{"formula": "In9Sn2Te", "sg": "P4/mmm", "xc": "ML-r²SCAN", "plasma energy ħω_p [eV]": 6.94}
{"formula": "MnNiAuPd", "sg": "P4mm", "xc": "ML-r²SCAN", "plasma energy ħω_p [eV]": 5.36}
{"formula": "BaLaMg4Ga22Ru8", "sg": "Amm2", "xc": "ML-r²SCAN", "plasma energy ħω_p [eV]": 2.37}
{"formula": "Ti2IrPd2NiFe2", "sg": "P-4m2", "xc": "ML-r²SCAN", "plasma energy ħω_p [eV]": 3.64}